# A fitted model's guesses for known or invented materials (not calculations)

When Al3 Ba7 N2 (Cmmm) is calculated with ML-HSE06, the estimated band gap is 0.0 eV.